Machine-learning estimates, not calculations

zinc-blende GaAs (space group F-43m), nearest-neighbor pair of a N atom occupying an As site and substitutional Hf on the Ga sublattice by estimated HSE06 => binding energy (positive if they attract) (Hf_Ga(+1) + N_As(0) → Hf_Ga–N_As(+1)) 0.26 eV
HfZrO4 (space group Pc), Fe_Hf-Sr_Hf pair, an ordered alloy by ML-predicted HSE06 => binding energy of the complex formed via Fe_Hf(+1) + Sr_Hf(0) → Fe_Hf–Sr_Hf(+1) 0.66 eV
β-Ga2O3, Nb on Ga's site next to interstitial O by ML-predicted HSE06 => binding energy (positive if they attract) (Nb_Ga(+1) + O_i(-1) → Nb_Ga–O_i(0)) 2.4 eV
diamond cubic Si (space group Fd-3m), first-neighbour pair formed by interstitial Cl and the Mn_i defect by ML-HSE06 (remark: shallow levels aren't counted) => +1/0 charge-state transition energy above the VBM 0.75 eV